Learned estimates of DFT results for materials that may not exist

When GaPSe₂S₂ (P1) is calculated with ML-r²SCAN+rVV10, the estimated E_gap is 2.04 eV.